amorphous indium lutetium oxynitride (In0.61Lu0.39O0.704N0.531) | ML-r²SCAN+rVV10 (remark: a learned potential made the glass) | Young's modulus E 106 GPa
a-Al0.57La0.43Ox | ML-r²SCAN+rVV10 (remark: a learned potential made the glass) | Young's modulus E 97 GPa
Co-Mg metallic glass (10 at.% Mg, balance Co) | ML-r2SCAN (remark: a learned potential made the glass; the modulus is about 15% above a fully relaxed glass's) | Young's modulus E 138 GPa
Sn0.7Ga0.16Ag0.14 metallic glass | ML-r²SCAN+rVV10 (remark: a learned potential made the glass) | Young's modulus E 45.8 GPa
amorphous Co45Fe32Ni7Nb16 | ML-r2SCAN (remark: a learned potential made the glass; the modulus is about 15% above a fully relaxed glass's) | Young's modulus E 153 GPa
Co0.63B0.27P0.1 metallic glass | ML-r2SCAN (remark: a learned potential made the glass; the modulus is about 15% above a fully relaxed glass's) | Young's modulus E 199 GPa
amorphous silicon titanium oxynitride (Si0.79Ti0.21O0.918N0.721) | ML-r²SCAN+rVV10 (remark: a learned potential made the glass) | Young's modulus E 140 GPa
a-In0.48Sn0.27Mg0.25O1.51 | ML-r²SCAN+rVV10 (remark: a learned potential made the glass) | Young's modulus E 118 GPa
Co0.83Al0.17 metallic glass | ML-r2SCAN (remark: a learned potential made the glass; the modulus is about 15% above a fully relaxed glass's) | Young's modulus E 155 GPa
amorphous P81La19 oxynitride with 50% N | ML-r²SCAN+rVV10 (remark: a learned potential made the glass) | Young's modulus E 105 GPa
a-Hf0.74Al0.26O1.87 | ML-r²SCAN+rVV10 (remark: a learned potential made the glass) | Young's modulus E 155 GPa
a-Si0.78N0.19O0.03 (2.651 g/cc) | ML-r²SCAN+rVV10 (remark: a learned potential made the glass) | Young's modulus E 146 GPa
a-Si0.86Sr0.09Y0.05Ox | ML-r²SCAN+rVV10 (remark: a learned potential made the glass) | Young's modulus E 65 GPa
amorphous silicon magnesium oxynitride (Si0.56Mg0.44O0.508N0.701) | ML-r²SCAN+rVV10 (remark: a learned potential made the glass) | Young's modulus E 162 GPa
Ti0.66B0.19Al0.15 metallic glass | ML-r2SCAN (remark: a learned potential made the glass; the modulus is about 15% above a fully relaxed glass's) | Young's modulus E 134 GPa
amorphous Y43Te57 | ML-r²SCAN+rVV10 (remark: a learned potential made the glass) | Young's modulus E 42.0 GPa